A fitted model's guesses for materials that may not exist.

ML-r2SCAN+U+rVV10 run on Rb2MoOCl5 (I4mm) finished: hole effective mass = 6.8 m_e
ML-r2SCAN+rVV10 run on C12H14N8Te2 (C2/c) finished: hole effective mass = 4.1 m_e
ML-r2SCAN+rVV10 run on Li3Sb4O12 (P-1) finished: hole effective mass = 7.7 m_e
ML-DFT-r2SCAN run on Ag2ZnSiO4 (Pc) finished: hole effective mass = 5.1 m_e
ML-r2SCAN+rVV10 run on Rb2KTaSe4 (P-42m) finished: hole effective mass = 1.75 m_e
ML-r2SCAN+rVV10 run on C9H5BrO2 (P2_1) finished: hole effective mass = 5.9 m_e
ML-DFT-r2SCAN run on GdLu7O12 (I2_12_12_1) finished: hole effective mass = 4.8 m_e
ML-r2SCAN+rVV10 run on Cs2Te2AsPSe3 (P1) finished: hole effective mass = 1.45 m_e
ML-DFT-r2SCAN run on PdAuF5 (C2/c) finished: hole effective mass = 1.64 m_e
ML-DFT-r2SCAN run on CsBePO4 (cesium beryllium phosphate) (I-4) finished: hole effective mass = 5.2 m_e
ML-DFT-r2SCAN run on NaAu(BrO3)4 (P2_12_12_1) finished: hole effective mass = 16.8 m_e
ML-r2SCAN+rVV10, averaged at 300 K run on Hg3Sr5As4Cl4 (P3) finished: average hole effective mass = 0.97 m_e